| crystal | symmetry | theory | Young's modulus E [GPa] |
|---|---|---|---|
| rhombohedral CuSnO3 | R3 | ML-r²SCAN | 170 |
| Cd2In2Te5 | R3m | ML-r²SCAN+rVV10 | 31.0 |
| tetragonal Be12Ca | I4/mmm | ML-r²SCAN | 221 |
| monoclinic Ti3Mn2GeO12 | C2/m | ML-r²SCAN+U | 313 |
| tetragonal Te3MgIn12 | P4/mmm | ML-r²SCAN | 24.1 |
| trigonal AlPCl2 | P3m1 | ML-r²SCAN+rVV10 | 24.1 |
| monoclinic LiTi2V3O12 | Cm | ML-r²SCAN | 112 |
| orthorhombic NaIn | Pmma | ML-GGA-PBEsol | 34.6 |